Estimated by a model fitted to DFT

ML-estimated r²SCAN+rVV10 run on film of titanium disilicide (111) (Fddd) on cubic TiIr3(100) finished: ideal work of separation = 4.95 J m⁻²
ML-estimated r²SCAN+rVV10 run on film of CsCl-type TiRe(100) on cubic barium fluoride (110) (remark: this method failed a lab check: work of separation) finished: ideal work of separation = 0.92 J m⁻²
ML-estimated r²SCAN+rVV10 run on Im-3m Li(100) on Pm-3m TmTl(110) finished: ideal work of separation = 1.42 J m⁻²
ML-estimated r²SCAN+rVV10 run on film of tetragonal magnesium silicon arsenide (001) on orthorhombic barium zinc fluoride (010) finished: ideal work of separation = 0.69 J m⁻²
ML-estimated r²SCAN+rVV10 run on film of cubic yttrium phosphide (100) on L12 NbRh3(100) finished: ideal work of separation = 3.6 J m⁻²
ML-estimated r²SCAN+rVV10 run on film of face-centered cubic gold(110) on trigonal barium zincate (10-10) (remark: this method failed a lab check: work of separation) finished: ideal work of separation = 1.22 J m⁻²
ML-estimated r²SCAN+rVV10 run on film of hexagonal scandium monotelluride (10-11) on rhombohedral molybdenum diboride (10-14) finished: ideal work of separation = 2.29 J m⁻²
ML-estimated r²SCAN+rVV10 run on film of tetragonal MnPd(110) on monoclinic vanadium pentoxide (001) (remark: this method failed a lab check: work of separation) finished: ideal work of separation = 1.89 J m⁻²
ML-estimated r²SCAN+rVV10 run on film of CsCl-type YAg(111) on cubic barium fluoride (110) (remark: this method failed a lab check: work of separation) finished: ideal work of separation = 1.15 J m⁻²
ML-estimated r²SCAN+rVV10 run on film of tetragonal Zr5Te4(100) on cubic Laves phase NdMg2(110) finished: ideal work of separation = 1.2 J m⁻²
ML-estimated r²SCAN+rVV10 run on film of perovskite Ti3AlN(110) on face-centered cubic palladium(100) finished: ideal work of separation = 5.52 J m⁻²
ML-estimated r²SCAN+rVV10 run on film of orthorhombic copper cadmium germanium sulfide (010) on emplectite BiCuS2(001) finished: ideal work of separation = 0.79 J m⁻²
ML-estimated r²SCAN+rVV10 run on niobium nitride (110) (rock salt type)–gold(111) interface (remark: this method has passed no lab check, and failed one on pairs that react) finished: ideal work of separation = 2.66 J m⁻²
ML-estimated r²SCAN+rVV10 run on Pm-3n W(111) on Pm-3m YZn(100) finished: ideal work of separation = 4.14 J m⁻²
ML-estimated r²SCAN+rVV10 run on film of cubic cobalt disilicide (110) on γ-Sr2GeSe4(010) (remark: this method failed a lab check: work of separation) finished: ideal work of separation = 0.96 J m⁻²
ML-estimated r²SCAN+rVV10 run on yttrium phosphate (100) (zircon type)–iron(110) interface (remark: this method failed a lab check: a work of adhesion's change between two substrates) finished: ideal work of separation = 1 J m⁻²
ML-estimated r²SCAN+rVV10 run on film of cubic ZrIr3(100) on tetragonal indium sulfide (001) (remark: this method failed a lab check: work of separation) finished: ideal work of separation = 2.36 J m⁻²
ML-estimated r²SCAN+rVV10 run on film of orthorhombic Ru5Si3(110) on cubic magnesium stannide (110) (remark: this method failed a lab check: work of separation) finished: ideal work of separation = 2.66 J m⁻²
ML-estimated r²SCAN+rVV10 run on film of hexagonal niobium diboride (0001) on cubic Pd13Te3(111) finished: ideal work of separation = 4.34 J m⁻²
ML-estimated r²SCAN+rVV10 run on film of hexagonal beryllium(10-10) on t-HfO2(101) (remark: this method failed a lab check: work of separation) finished: ideal work of separation = 1.24 J m⁻²
ML-estimated r²SCAN+rVV10 run on Cd(0001) on Si-ended RuSi(111) (caesium chloride structure) (remark: this method has passed no lab check, and failed one on pairs that react) finished: ideal work of separation = 1.41 J m⁻²
ML-estimated r²SCAN+rVV10 run on film of cubic indium arsenide (110) on tetragonal lanthanum oxytelluride (103) finished: ideal work of separation = 0.57 J m⁻²
ML-estimated r²SCAN+rVV10 run on film of cubic boron nitride (110) on rhombohedral RbErS2(0001) finished: ideal work of separation = 0.33 J m⁻²
ML-estimated r²SCAN+rVV10 run on film of rhombohedral zinc metagermanate (0001) on orthorhombic magnesium tetraboride (100) finished: ideal work of separation = 1.43 J m⁻²
ML-estimated r²SCAN+rVV10 run on film of rhombohedral indium monoselenide (0001) on cubic RuGe(100) finished: ideal work of separation = 0.77 J m⁻²
ML-estimated r²SCAN+rVV10 run on film of cubic zinc telluride (110) on tetragonal silver gallium selenide (101) finished: ideal work of separation = 0.28 J m⁻²
ML-estimated r²SCAN+rVV10 run on film of cubic iron(110) on orthorhombic Si2CN4(100) (remark: this method failed a lab check: work of separation) finished: ideal work of separation = 2.07 J m⁻²
ML-estimated r²SCAN+rVV10 run on film of cubic zirconium carbide (100) on hexagonal copper(II) sulfide (0001) finished: ideal work of separation = 1.96 J m⁻²
ML-estimated r²SCAN+rVV10 run on film of cubic scandium trialuminide (110) on Cu3Au-type NbIr3(100) finished: ideal work of separation = 4.98 J m⁻²
ML-estimated r²SCAN+rVV10 run on lithium metasilicate (100) (lithium metasilicate type)–magnesium(0001) interface (remark: this method failed a lab check: a work of adhesion's change between two substrates) finished: ideal work of separation = 0.46 J m⁻²
ML-estimated r²SCAN+rVV10 run on film of cubic SrPd2(110) on tetragonal barium titanate (110) (remark: this method failed a lab check: work of separation) finished: ideal work of separation = 1.35 J m⁻²
ML-estimated r²SCAN+rVV10 run on Pnma NiSi(011) on P4/nmm SnO(001) (remark: this method failed a lab check: work of separation) finished: ideal work of separation = 0.74 J m⁻²